Learned estimates of DFT results

When KVO(P2O7) (P21/c) is calculated with ML-DFT (r2SCAN), the Debye temperature (ΘD) is 367 K. We ran ML-DFT (r2SCAN) on K2Li4O3 (I4/mmm) and found that its Debye temperature (ΘD) is 472 K. We ran ML-r²SCAN+rVV10 on Bi₂Be₃ (P3̄m1) and found that its Debye temperature (ΘD) is 198 K. We ran ML-DFT (r2SCAN) on Pt₂La₃ (C2/c) and found that its Debye temperature (ΘD) is 139 K. We ran ML-DFT (r2SCAN) on Ge₄Si₅ (Immm) and found that its Debye temperature (ΘD) is 479 K. When CuPd₂Ho (Fm3̄m) is calculated with ML-DFT (r2SCAN), the Debye temperature (ΘD) is 188 K. We ran ML-DFT (r2SCAN) on Au₄NiZn₂LaSr₆Ba (Pmmn) and found that its Debye temperature (ΘD) is 150 K. When Al₂Cu₃Zr₃ (Pmmm) is calculated with ML-DFT (r2SCAN), the Debye temperature (ΘD) is 335 K. We ran ML-DFT (r2SCAN) on InMg₂C₂ (I4/mmm) and found that its Debye temperature (ΘD) is 434 K. We ran ML-r²SCAN+rVV10 on ordered ZnTe₀.₅S₀.₅ (Pc) and found that its Debye temperature (ΘD) is 277 K. We ran ML-DFT (r2SCAN) on Zn₃MnHf₄ (P4/mmm) and found that its Debye temperature (ΘD) is 304 K. When MAX-phase GaV₂C is calculated with ML-DFT (r2SCAN), the Debye temperature (ΘD) is 649 K. We ran ML-DFT (r2SCAN) on NiAs-type TiS and found that its Debye temperature (ΘD) is 587 K. We ran ML-DFT (r2SCAN) on Pd₃Zr₃Sb₄ (I4̄3d) and found that its Debye temperature (ΘD) is 291 K. When Rh₇Sc₄Si₆ (Im3̄m) is calculated with ML-DFT (r2SCAN), the Debye temperature (ΘD) is 512 K. We ran ML-DFT (r2SCAN) on Ru₄RhV (Cmmm) and found that its Debye temperature (ΘD) is 542 K. We ran ML-DFT (r2SCAN) on Ni₁₄In₃V₃O₄ (P2/c) and found that its Debye temperature (ΘD) is 419 K. We ran ML-DFT (r2SCAN) on Zn₅Zr₄Sr (P4/mmm) and found that its Debye temperature (ΘD) is 309 K. When HfSe2O6 (Cm) is calculated with ML-r²SCAN+U, the Debye temperature (ΘD) is 283 K. When ordered SrPt₂Al₁.₅Ga₀.₅ (P4̄m2) is calculated with ML-DFT (r2SCAN), the Debye temperature (ΘD) is 186 K. We ran ML-DFT (r2SCAN) on Zn₂In₂Sb₄Pt₅Rh₃ (Cmc2₁) and found that its Debye temperature (ΘD) is 250 K. When InPd₅Mg₄ (P4/mmm) is calculated with ML-DFT (r2SCAN), the Debye temperature (ΘD) is 247 K. We ran ML-DFT (r2SCAN) on Ba2Sr13 (P-1) and found that its Debye temperature (ΘD) is 129 K. When CrTi3V2(PO4)6 (R3) is calculated with ML-r²SCAN+U+rVV10, the Debye temperature (ΘD) is 646 K. When Mg₃Tm₄SrCs₄Se₁₂ (Cmcm) is calculated with ML-r²SCAN+rVV10, the Debye temperature (ΘD) is 208 K. We ran ML-DFT (r2SCAN) on Al₃RuFe₂ (P4/mmm) and found that its Debye temperature (ΘD) is 550 K. When PtReAl₅TiY₃ (P6̄2m) is calculated with ML-DFT (r2SCAN), the Debye temperature (ΘD) is 374 K. When CoHoN₂ (Amm2) is calculated with ML-DFT (r2SCAN), the Debye temperature (ΘD) is 457 K. We ran ML-DFT (r2SCAN) on Ga₂Pt₄TiMg (P4/mmm) and found that its Debye temperature (ΘD) is 278 K. When W₂NdLiO₈ (I4̄) is calculated with ML-DFT (r2SCAN), the Debye temperature (ΘD) is 310 K. When La2Cu3Ni12Ir4Pd16 (P-3) is calculated with ML-DFT (r2SCAN), the Debye temperature (ΘD) is 320 K. When AuCu₆Ir (P4/mmm) is calculated with ML-DFT (r2SCAN), the Debye temperature (ΘD) is 301 K.